Surrogate-model predictions for possibly hypothetical materials (not simulated directly):

ML-r2SCAN+rVV10 with HSE06 band edges run on InOF(011)/Nd2S3(100) heterojunction (remark: 4f levels left out) finished: band offset VBM(film) − VBM(substrate) = -2.30 eV
ML-HSE06 hybrid DFT run on monoclinic Zr2ZnAg4Sb3 (P21/m) finished: predicted band-gap energy = 0.00 eV
ML-r2SCAN meta-GGA run on cubic ordered Ba0.0625Sr0.9375O (Im-3m) finished: mh = 1.39 m₀
ML-r2SCAN meta-GGA run on glassy Al–Y–Zr–O–N (28.7 at.% Al, 13 at.% Y, 3.1 at.% Zr, 27.6 at.% O and 27.6 at.% N) (remark: a learned potential made the glass) finished: low-frequency dielectric constant = 14.3